single-layer PbI$_2$ contacted by TaC(100) | ML-r2SCAN+rVV10 with HSE06 band edges (remark: this method failed a lab check) | electron barrier height: -0.49 eV
single-layer WSi$_2$N$_4$ contacted by NbN(100) | ML-r2SCAN+rVV10 with HSE06 band edges (remark: this method failed a lab check) | electron barrier height: 0.07 eV